{"formula": "lithium copper indium telluride LiCuIn₂Te₄", "sg": "I4̄2m, tetragonal", "xc": "ML-DFT-r2SCAN", "ε∞ (r2SCAN)": 8.9}
{"formula": "RaTlIO₆", "sg": "P312, trigonal", "xc": "ML-DFT-r2SCAN", "electron effective mass m* [m_0]": 0.47}
{"formula": "La2Ru2Ga3", "sg": "P-1", "case": "(011) surface", "xc": "ML-DFT-r2SCAN", "E_vac − EF [eV]": 3.03}
{"formula": "BeTa/amorphous HfO₂, with 7 interfacial O atoms per nm²", "xc": "ML-DFT-r2SCAN", "remark": "a learned potential made the glass; this method failed a lab check", "Φm,eff [eV]": 3.82}
{"formula": "Mg₂La₃Sb₃O₁₄", "sg": "R3̄m, rhombohedral", "xc": "ML-DFT-r2SCAN", "shear modulus μ [GPa]": 91}
{"formula": "radium tin sulfide RaSnS₃", "sg": "P6₃/mmc, hexagonal", "xc": "ML-DFT-HSE06", "optical dielectric constant": 6.02}
{"formula": "Ir (110) contact to 1L-HfS₂", "xc": "ML-r²SCAN+rVV10 with HSE06 band edges", "remark": "this method failed a lab check", "n-type Schottky barrier height [eV]": 0.60}
{"formula": "intermetallic Zn₂InPd₂Ru₃", "sg": "Fm3̄m, cubic", "case": "In–Zn antisite pair, charge: 0", "xc": "ML-DFT-r2SCAN", "formation energy of a close antisite pair [eV]": 0.00}
{"formula": "lithium cadmium tin telluride Li₂CdSnTe₄", "sg": "I4̄2m, tetragonal", "case": "temperature: 300", "xc": "ML-r²SCAN+rVV10", "direction-averaged phonon thermal conductivity of the isotopically pure crystal at room temperature from the Boltzmann transport equation with r2SCAN [W/m·K]": 3.6}
{"formula": "Al (100) contact to 1L-MoTe₂", "xc": "ML-r²SCAN+rVV10", "unrelaxed separation energy per unit area [J m-2]": 0.41}
{"formula": "Al(Re) alloy at 650 K", "xc": "ML-DFT-r2SCAN", "intergranular segregation free energy [eV]": -0.29}
{"formula": "rubidium americium thallium telluride RbAm₂TlTe₄", "sg": "P4/nmm, tetragonal", "case": "(1 0 1) facet", "xc": "ML-DFT-r2SCAN", "γ_surf [J m-2]": 0.31}
{"formula": "yttrium scandium aluminum oxide YScAl₂O₆", "sg": "Pnnm, orthorhombic", "xc": "ML-DFT-r2SCAN", "remark": "without LO-TO splitting", "highest optical phonon frequency at Γ [cm-1]": 809}
{"formula": "C6H5NaN4O2S", "sg": "P21/c", "xc": "ML-r²SCAN+rVV10", "mh* [m_0]": 9.6}
{"formula": "amorphous Mg78Ge10Si7Hf5 oxide", "xc": "ML-r²SCAN+rVV10", "remark": "a learned potential made the glass", "formation energy per atom [eV atom⁻¹]": -2.84}
{"formula": "GaAg₂BSe₄", "sg": "I4̄, tetragonal", "case": "missing selenium atom (v_Se), at the allowed chemical potentials that minimize its formation energy", "xc": "ML-r²SCAN with HSE06 band edges", "remark": "further charges may be stable", "formation energy for EF in the middle of the band gap [eV]": 1.93}
{"formula": "cobalt zinc gallium silicide Co₂Zn₄GaSi₃", "sg": "P4̄m2, tetragonal", "case": "neutral missing cobalt atom (v_Co), cobalt-rich environment", "xc": "ML-DFT-r2SCAN", "energy of formation [eV]": 1.14}
{"formula": "Ti2FeCoSi", "sg": "Cm", "xc": "ML-DFT-r2SCAN", "predicted bandgap [eV]": 0.00}
{"formula": "Hf (0001) contact to 1L-HfSe₂", "xc": "ML-r²SCAN+rVV10", "unrelaxed separation energy per unit area [J m-2]": 1.97}
{"formula": "Si–amorphous Ta₀.₈Nb₀.₂O₁.₅₂N₀.₆₅ interface", "xc": "ML-r²SCAN with hybrid band edges", "remark": "a learned potential made the glass; this method failed a lab check", "CBO (Ta₀.₈Nb₀.₂O₁.₅₂N₀.₆₅ relative to Si) [eV]": 0.09}
{"formula": "MgAlO₄B", "sg": "Ccc2, orthorhombic", "xc": "ML-DFT-HSE06", "optical dielectric constant": 2.40}
{"formula": "NiCu₂SiO₅", "sg": "C2/m, monoclinic", "case": "at a temperature of 300 K", "xc": "ML-r²SCAN+U", "κ_lat without phonon-isotope scattering [W/m·K]": 5.4}
{"formula": "face-centered cubic Pt (100) on top of orthorhombic As₂SO₆ (001)", "xc": "ML-r²SCAN+rVV10 with HSE06 band edges", "remark": "this method failed a lab check", "n-type Schottky barrier height [eV]": 2.90}
{"formula": "palladium lead telluride Pd₃Pb₂Te", "sg": "Cmcm, orthorhombic", "xc": "ML-DFT-r2SCAN", "shear modulus μ [GPa]": 23.0}